Estimated by a model fitted to DFT

wurtzite gallium nitride in P6_3mc, Ga-site B next to the vanadium interstitial by ML-HSE => pairing energy ((B_Ga–vanadium_i)^••• from B_Ga^× + vanadium_i^•••, positive = bound) 1.48 eV
polar orthorhombic HfO2, I_O-Lu_Hf complex by estimated HSE06 => binding energy (attraction positive) for I_O(+1) + Lu_Hf(-1) → I_O–Lu_Hf(0) 0.42 eV
4H-SiC, one Zr atom in place of a host Si atom immediately neighbouring As substituting for Si by surrogate HSE06 => fixed-charge binding energy for As_Si(+1) + Zr_Si(0) → As_Si–Zr_Si(+1) 0.01 eV
theta-Al2O3 in C2/m, single Ga atom replacing Al and an interstitial Cr atom side by side by ML-estimated HSE06 => binding energy of the complex formed via Ga_Al(0) + Cr_i(0) → Ga_Al–Cr_i(0) 0.26 eV